Estimated by a model fitted to DFT

Q: What does surrogate r²SCAN+rVV10 give for In(001) [I4/mmm] deposited on Zr2Si(211) [I4/mcm]?
A: The interfacial work of separation is 2.15 J m-2.

Q: What does surrogate r²SCAN+rVV10 give for TiSi2(010) [Cmcm] deposited on TiAl(101) [P4/mmm]?
A: The interfacial work of separation is 3.74 J m-2.

Task: estimate the surrogate r²SCAN+rVV10 result for P3221 SiO2(10-11) on Fm-3m RbCl(100).
Answer: interfacial work of separation 0.85 J m-2

Task: estimate the surrogate r²SCAN+rVV10 result for an Ag(111) coating on LaInO3(001) (orthorhombic perovskite type) (remark: this method failed a lab check: a work of adhesion's change between two substrates).
Answer: interfacial work of separation 0.97 J m-2

Q: What does surrogate r²SCAN+rVV10 give for Fm-3m CaO(100) on I41/amd ScVO4(101)?
A: The interfacial work of separation is 1.24 J m-2.

Task: estimate the surrogate r²SCAN+rVV10 result for Ga(010) on LaAlO3(11−20) (rhombohedral perovskite structure) (remark: this method failed a lab check: a work of adhesion's change between two substrates).
Answer: interfacial work of separation 1.02 J m-2

Task: estimate the surrogate r²SCAN+rVV10 result for TmIn3(110) [Pm-3m] deposited on RbI(110) [Fm-3m] (remark: this method failed a lab check: work of separation).
Answer: interfacial work of separation 0.49 J m-2

Task: estimate the surrogate r²SCAN+rVV10 result for HfSe3(001) [P21/m] deposited on NdRhO3(100) [Pnma].
Answer: interfacial work of separation 0.64 J m-2